Surrogate-model predictions

monoclinic HfO2, Li atom at an interstitial site beside Si replacing an O atom | ML-HSE06 (remark: shallow levels aren't counted) | transition level above valence band (+3/+1): 2.67 eV
3C-SiC (space group F-43m), nearest-neighbour configuration of the N_i defect and one Co atom in an interstitial position | ML-estimated HSE06 | binding energy at E_F = the conduction band's bottom: 1.63 eV
theta-Al2O3 (space group C2/m), interstitial Fe with C at a site normally held by Al as its nearest neighbour | ML-estimated HSE06 (remark: shallow levels aren't counted) | ε(+1/0) referenced to the valence band edge: 4.22 eV